Surrogate-model predictions.

With ML-r2SCAN+rVV10, we obtain for the Re (10-10)/ML SnSe contact a rigid work of separation of 3.3 J m-2.
Calculations on the NiTe2/ML SnS2 contact with ML-r2SCAN+rVV10 yield a rigid work of separation of 0.3 J m-2.
With ML-r2SCAN+rVV10, we obtain for the Pt (100)/ML PtTe2 contact a rigid work of separation of 2.1 J m-2.
With ML-r2SCAN+rVV10, we obtain for monolayer MoSSe (S side down) on VS2 a rigid work of separation of 0.3 J m-2.
Calculations on the NbS2/ML PtS2 contact with ML-r2SCAN+rVV10 yield a rigid work of separation of 0.3 J m-2.
Calculations on monolayer SnSe on Sn(101) with ML-r2SCAN+rVV10 yield a rigid work of separation of 0.5 J m-2.
With ML-r2SCAN+rVV10, we obtain for the Sn (101)/ML TiS3 contact a rigid work of separation of 0.4 J m-2.
Calculations on the Fe (110)/ML WSe2 contact with ML-r2SCAN+rVV10 yield a rigid work of separation of 1.2 J m-2.
With ML-r2SCAN+rVV10, we obtain for the Ag (111)/ML GaTe contact a rigid work of separation of 0.6 J m-2.
With ML-r2SCAN+rVV10, we obtain for monolayer WSSe (S side down) on Ti3C2Cl2 a rigid work of separation of 0.3 J m-2.
Calculations on the AuIn2 (111)/ML GaTe contact with ML-r2SCAN+rVV10 yield a rigid work of separation of 0.3 J m-2.
With ML-r2SCAN+rVV10, we obtain for monolayer GeS on TiSe2 a rigid work of separation of 0.3 J m-2.